Formula & Space group & Functional & Compression modulus [GPa] \\
\hline
Dy₁₂Ta₃Co₂Se₁₅N & P-6m2 & ML-r2SCAN & 86 \\
ScHf₂C₂ & P-3m1 & ML-r2SCAN+D4 & 140 \\
CoIrSb₆ & Pccm & ML-r2SCAN & 99 \\
Mg₉TiCoIr & P4/mmm & ML-r2SCAN & 57 \\